Within ML-r2SCAN+rVV10, AlSiTe3 in P-31m (remark: without LO-TO splitting) is found to have a highest optical phonon frequency at Γ of 493 1/cm.